{"compound": "Ba₃Ga₂Sn₄", "space_group": "C2/m, monoclinic", "method": "ML-r2SCAN", "interband ε2 (2 eV)": 17.9}
{"compound": "Y₄AsSe₃", "space_group": "P6̄, hexagonal", "method": "ML-r²SCAN+rVV10", "Young's modulus [GPa]": 117}
{"compound": "NbLaMg₂", "space_group": "Fm3̄m, cubic", "method": "ML-r2SCAN", "wavelength (dip in reflectance) [nm]": 511}
{"compound": "HfNi₂Cu", "space_group": "P4/mmm, tetragonal", "method": "ML-r2SCAN", "states at Fermi level with spin-orbit coupling [per eV per atom]": 0.444}
{"compound": "Cs3(C12H12)I", "space_group": "R-3m", "method": "ML-r2SCAN", "Poisson ratio": 0.291}
{"compound": "Li₆NiO₄", "space_group": "P4₂/nmc, tetragonal", "method": "ML-r²SCAN+U", "Curie Weiss temperature [K]": 3}
{"compound": "HfSiMg₆", "space_group": "P4/mmm, tetragonal", "method": "ML-r2SCAN", "universal anisotropy index": 1.60}
{"compound": "ordered Hf₂NiSb₀.₅P₀.₅", "space_group": "Pm, monoclinic", "method": "ML-r2SCAN", "Young's modulus [GPa]": 211}
{"compound": "Au₈Al", "space_group": "I4/mmm, tetragonal", "method": "ML-r2SCAN", "interband ε2 (1 eV)": 17.8}
{"compound": "LuYS3", "space_group": "Pnma", "method": "ML-r2SCAN", "distance to the next conduction band [eV]": 0.12}
{"compound": "FrCsCa2P3N3", "space_group": "P2", "method": "ML-r²SCAN+rVV10", "electron density of states mass [m_e]": 1.55}
{"compound": "CrThSbO6", "space_group": "P-31c", "method": "ML-r²SCAN+U", "minimum lattice thermal conductivity [W/(m K)]": 1.31}
{"compound": "YIn₂BiI₁₂", "space_group": "P2, monoclinic", "method": "ML-r²SCAN+rVV10 shifted to the HSE06 gap", "onset of direct absorption at 1 per μm [eV]": 2.92}
{"compound": "K8NaAg3Cl12", "space_group": "R3m", "system": "(11-23) surface, from the bulk band edges", "method": "ML-HSE06", "electron affinity [eV]": 1.53}
{"compound": "Ni₂Ge(100) on B₆As(101̄1)", "method": "ML-r²SCAN+rVV10", "shortest distance across [Å]": 2.01}
{"compound": "Gd₃Co₄₂Cu₃Pt", "space_group": "P3m1, trigonal", "method": "ML-r2SCAN", "lowest plasmon [eV]": 11.2}